Surrogate-model predictions

compound & space group & system & method & remark & result \\
\hline
monoclinic ZrO2 & P21/c & Nb_Zr-W_Zr complex & ML-HSE06 & shallow levels aren't counted & (-1/-2) level measured from the valence band maximum 4.97 eV \\
zinc-blende SiGe & F-43m & nearest-neighbor pair of Se at a Ge site and substitutional Pt on the Si sublattice, an ordered alloy & estimated HSE06 & shallow levels aren't counted & energy of the +2/+1 transition above the valence band top 0.08 eV \\
alpha-quartz SiO2 & P3221 & zinc atom occupying a silicon site beside germanium on the silicon site & ML-estimated HSE06 & shallow levels aren't counted & transition level above valence band (0/-1) 1.86 eV \\
monoclinic Ga2O3 & - & Mg_Ga-Mo_Ga pair & surrogate HSE06 & shallow levels aren't counted & transition level above valence band (0/-1) 3.6 eV \\
rock-salt MgO & - & substitutional B on the Mg sublattice paired with a Sb atom occupying a Mg site & estimated HSE06 & shallow levels aren't counted & ε(+2/0) above the valence band maximum 4.79 eV \\
zinc-blende GaSb & F-43m & complex of a carbon atom occupying a gallium site and copper on the gallium site & estimated HSE06 & shallow levels aren't counted & energy of the 0/-1 transition above the valence band top 0.09 eV \\
wurtzite GaN & - & La_Ga-Sc_Ga pair & surrogate HSE06 & shallow levels aren't counted & transition level above valence band (+1/0) 0.23 eV \\
bulk 2H-MoS2 & - & 1NN complex of the Nb-on-Mo substitution with the S monovacancy & ML-predicted HSE06 & shallow levels aren't counted & E(-1/-2) − E_VBM 1.34 eV \\
rutile TiO2 & - & Nb substituting for Ti and a single Si atom replacing O on neighbouring sites & estimated HSE06 & shallow levels aren't counted & E(+1/0) − E_VBM 2.71 eV \\
tetragonal SrTiO3 & - & Sc_Sr-Fe_i complex & ML-HSE06 & shallow levels aren't counted & +1/0 thermodynamic level (from VBM) 3.38 eV \\
HfZrO4 & Pc & Ge_Zr-La_Hf complex, an ordered alloy & estimated HSE06 & shallow levels aren't counted & ε(+2/+1) referenced to the valence band edge 0.42 eV \\
cuprite Cu2O & - & extra, interstitial Ni atom beside an extra, interstitial Li atom & ML-HSE06 & shallow levels aren't counted & ε(+2/+1) − E_V 0.25 eV \\
hexagonal La2O3 & - & W_La substitution paired with an extra, interstitial Cu atom & estimated HSE06 & shallow levels aren't counted & energy of the 0/-1 transition above the valence band top 4.29 eV \\
silicon & - & nearest-neighbor pair of a Sn atom occupying a Si site and a Re_Si substitution & estimated HSE06 & shallow levels aren't counted & +1/0 level relative to the VBM 1.09 eV \\
wurtzite ZnO & P63mc & P_Zn substitutional defect with the Sc_Zn substitutional defect as its nearest neighbour & surrogate HSE06 & shallow levels aren't counted & ε(+4/+2) referenced to the valence band edge 1.27 eV \\
rutile GeO2 & - & Mo_Ge-Cu_i pair & ML-HSE06 & shallow levels aren't counted & transition level above valence band (+4/+3) 0.91 eV \\